Estimates, from a fitted model

compound | ML-estimated energy gap [electron-volts]
CsYCdSe2.98S0.02: 2.54
Sr2MgGe2S6Se: 2.98
CsNaCl2: 7.88
K2Zn0.4Cr3Co1.6O12: 1.49
Co0.1Mg2.9Sb2: 0.88
Rb2Hg3O4: 2.57
Sr2Zn0.94Ni0.06Cu2S2O2: 2.54
CsTbHgS3: 3.07